# Machine-learning estimates for real and hypothetical materials (not calculations)

Calculations on the In (101)/GdNbO$_{4}$ (110) interface with ML-r2SCAN+rVV10 (remark: this method failed a lab check) yield a work of separation W$_{sep}$ of 0.6 J/m².
With ML-r2SCAN+rVV10, we obtain for R-3m CuRhO2(11-20) on P63/mmc BN(0001) (remark: this method failed a lab check) a work of separation W$_{sep}$ of 0.5 J/m².